* orthorhombic CaAlON(120) surface (Pca21), from the bulk band edges: ML-HSE06 ionization potential 4.63 eV
* 83ZnO-17GeO2 glass (mol%): ML-r2SCAN (remark: a learned potential made the glass) static k value 11.7
* tetragonal Mn2InAlS4 (I-4), Si-for-Al substitution, at the allowed chemical potentials that minimize its formation energy: ML-r2SCAN with HSE06 band edges (remark: further charges may be stable) formation energy ΔE_f with the Fermi level at the center of the bandgap 0.71 eV
* cubic Li2MgSi (P-43m), Na-for-Li substitution: ML-r2SCAN with HSE06 band edges (remark: further charges may be stable) (+1/0) defect level above the top of the valence band 0.01 eV
* TiSb on Ge(001): ML-r2SCAN with HSE06 band edges (remark: this method failed a lab check) electron Schottky barrier 0.47 eV
* Sr3Sm4O9 (R32): ML-r2SCAN high-frequency dielectric constant ε_∞ 3.82
* triclinic La6AlGa3Te6O30 (P1), H-for-Te substitution: ML-HSE06 (remark: further charges may be stable) (0/-1) defect level above the top of the valence band 1.34 eV
* monoclinic Sr2HfZn2GeSe8 (C2/m): ML-r2SCAN+rVV10 effective mass of electrons 0.38 m_e
* monoclinic CuBSeS (Cc), F-for-Se substitution: ML-r2SCAN with HSE06 band edges (remark: further charges may be stable) (0/-1) defect level above the top of the valence band 1.63 eV
* TiN(001) on SnO2-ended BaSnO3(001) (cubic perovskite structure): ML-r2SCAN+rVV10 with HSE06 band edges electron Schottky barrier -0.70 eV
* trigonal MnAs2O6 (P-31m): ML-r2SCAN+U bulk elastic modulus 154 GPa
* P-6m2 NbN(10-11) on P63mc AlN(11-20): ML-r2SCAN+rVV10 (remark: this method failed a lab check) interface separation energy 2.86 J m⁻²
* cubic BaMg16Au12 (I-43m): ML-r2SCAN shear modulus μ 24.9 GPa
* orthorhombic Zn2SiO4(111) surface (Fddd): ML-r2SCAN ionization potential 6.16 eV
* InAl7N8 (Cm), Zr on Al's site: ML-DD-RSH-CAM (remark: further charges may be stable) (+1/0) defect level above the top of the valence band 4.79 eV
* monoclinic Sc3VHgGeB5 (Cm): ML-r2SCAN predicted band-gap energy 0.00 eV